P63/mmc Ti(10-10) on P-6m2 WC(10-10) by ML-r2SCAN+rVV10 (remark: this method failed a lab check) => work of separation 6.04 J/m²
Fm-3m CsF(100) on Fm-3m Xe(111) by ML-r2SCAN+rVV10 (remark: this method failed a lab check) => work of separation 0.12 J/m²
film of face-centered cubic gold(111) on titanium disilicide (111) [Fddd] by ML-r2SCAN+rVV10 (remark: this method failed a lab check) => work of separation 2.25 J/m²
C2/m Nb2Se(001) on R3m InSe(0001) by ML-r2SCAN+rVV10 (remark: this method failed a lab check) => work of separation 0.46 J/m²
film of tetragonal Bi2OS2(001) on CaF2-type nickel disilicide (111) by ML-r2SCAN+rVV10 (remark: this method failed a lab check) => work of separation 0.81 J/m²
Imma Zn2SnO4(101) [spinel (111)] on P6/mmm YCo5(0001) by ML-r2SCAN+rVV10 (remark: this method failed a lab check) => work of separation 2.88 J/m²
film of orthorhombic cesium peroxide (011) on cubic TiPtSn(110) by ML-r2SCAN+rVV10 (remark: this method failed a lab check) => work of separation 0.45 J/m²
film of orthorhombic Pd3Te2(021) on rhombohedral bismuth(01-12) by ML-r2SCAN+rVV10 (remark: this method failed a lab check) => work of separation 1.11 J/m²
Pnma Fe3C(110) on I4/mmm WSi2(110), fit 2 by ML-r2SCAN+rVV10 (remark: this method failed a lab check) => work of separation 4.23 J/m²
film of tetragonal Ba2ZnN2(110) on cubic cesium auride (110) by ML-r2SCAN+rVV10 (remark: this method failed a lab check) => work of separation 0.57 J/m²
film of orthorhombic LiC(011) on monoclinic SrBi2O4(100) by ML-r2SCAN+rVV10 (remark: this method failed a lab check) => work of separation 0.34 J/m²
film of cubic iridium(111) on chalcopyrite silver aluminum telluride (101) by ML-r2SCAN+rVV10 (remark: this method failed a lab check) => work of separation 1.97 J/m²